Estimated by a model fitted to DFT

Calculations on Ta on Zn's site next to Zn on O's site in crystalline InGaZnO4, with Ga and Zn ordered in rows with ML-estimated HSE06 yield a pair binding energy (Ta_Zn(+3) + Zn_O(+4) → Ta_Zn–Zn_O(+7)) of -2.25 eV.
Calculations on interstitial C and Sb occupying one Ga site on neighbouring sites in wurtzite GaN (P63mc) with estimated HSE06 (remark: shallow levels aren't counted) yield a ε(+2/+1) referenced to the valence band edge of 1.76 eV.
With ML-estimated HSE06, we obtain for the interstitial Re atom with charge +4 in SnO2 (P42/mnm) (rutile) a kinetic barrier to long-range diffusion of 1.74 eV.
Calculations on Nb occupying one Si site adjacent to a single Hf atom replacing Si in β-Si3N4 with ML-estimated HSE06 (remark: shallow levels aren't counted) yield a depth of the -2/-3 level below the CBM of 0.33 eV.
Calculations on a complex of Mo at a Ga site and substitutional Sn on the Ga sublattice in β-Ga2O3 with estimated HSE06 yield a binding energy with pair and constituents neutral of -0.03 eV.
With estimated r2SCAN, we obtain for interstitial vanadium diffusion in zinc-blende BAs (F-43m) (doubly positive) a migration barrier of 2.62 eV.
Calculations on Ba on Zr's site next to interstitial Co in monoclinic ZrO2 (P21/c) with ML-predicted HSE06 (remark: shallow levels aren't counted) yield a 0/-1 level relative to the VBM of 3.1 eV.
Calculations on F replacing an O atom next to Te in place of one O atom in monoclinic HfO2 (P21/c) with ML-HSE06 (remark: shallow levels aren't counted) yield a +5/+3 level relative to the VBM of 1.09 eV.
With ML-estimated r2SCAN, we obtain for N migration by the interstitial mechanism in SiO2 (P3221) (α-quartz, charge 0) a migration barrier of 1.28 eV.
With ML-predicted HSE06, we obtain for the 1NN complex of Cl on the N sublattice with Sn at a site normally held by B in bulk hexagonal BN (remark: shallow levels aren't counted) a ε(0/-1) above the valence band maximum of 4.86 eV.
With estimated HSE06, we obtain for the nearest-neighbour pair of Al substituting for Si and Mg occupying one Si site in 3C-SiC (F-43m) (remark: shallow levels aren't counted) a ε(-2/-3) measured down from the conduction band edge of 0.46 eV.
Calculations on the +2 state of Ba_i in GaAs (F-43m) (zinc-blende) with estimated r2SCAN yield a migration energy of 1.38 eV.
With ML-predicted HSE06, we obtain for the Al_Zn-F_Se complex in zinc-blende ZnSe a charge-neutral pair binding energy of 1.15 eV.
With ML-HSE06, we obtain for As on La's site next to Sr on La's site in hexagonal La2O3 a complex binding energy for total charge +1 of 0.44 eV.
Calculations on Li at a site normally held by Y and Na at a site normally held by Y side by side in bixbyite Y2O3 with ML-HSE06 yield a binding energy (positive if they attract) (between neutral defects) of 1.49 eV.
Calculations on B on Zr's site next to La on Hf's site in HfZrO4 (Pc) (an ordered alloy) with ML-estimated HSE06 (remark: shallow levels aren't counted) yield a +2/+1 ionization level above the VBM of 0.54 eV.